For the model, NaAl(GeO3)2 gets an ML-estimated static dielectric constant of 7.5.